Formula	Space group	Method	Formation energy [eV atom⁻¹]
intermetallic LiAg₁₁Au₄	I4/mmm	ML-r²SCAN+rVV10	-0.10